Estimates, from a fitted model

For each compound: ML-estimated Young's modulus [GPa]; ML-estimated heat of formation [eV/atom]; ML-estimated thermal conductivity k [W/(m K)]; ML-estimated Debye temperature [K]; ML-estimated modulus of compression [GPa]
LaO2 is 160 -3.27 6.0 410 146
Ti0.1Zr0.9B2 (P6/mmm) is 517 -1.07 102 940 235
NiMoP2 is 280 -0.60 22.3 530 187
CaBi4O7 (Cm) is 71 -1.58 1.22 240 50
CrN0.873C0.097 is 420 -0.61 8.6 750 275
Mo2Au is 240 0.06 38.9 330 236
Al0.8Co6.32W0.616Tc0.264 is 250 -0.09 16.4 440 203
EuAu2 is 63 -0.75 24.5 160 68
VGe2 (P6422) is 260 -0.17 11.0 500 136
MnNi1.27Cu0.73Sb is 90 -0.22 19.9 240 106
Yb2Ni21Mn6 is 200 -0.20 23.6 380 156
Al2MnNZr3 is 230 -0.87 3.67 420 153
TiGe is 200 -0.68 7.8 470 135
Sb0.98Ru0.02 is 63 -0.03 12.1 210 43.3
Ta2MnC3 is 390 -0.50 18.3 510 270
Sr(HO)2 (P-3m1) is 48 -2.01 8.5 340 31.4